Surrogate-model predictions

{"formula": "Pnnm CrB4 (101)/P4/nmm BiOI (001) interface", "xc": "ML-predicted r²SCAN+rVV10", "remark": "this method failed a lab check: work of separation", "W_sep [J/m^2]": 0.62}
{"formula": "Pm-3m NdZn (100)/Fm-3m LaTe (100) interface", "xc": "ML-predicted r²SCAN+rVV10", "W_sep [J/m^2]": 1.31}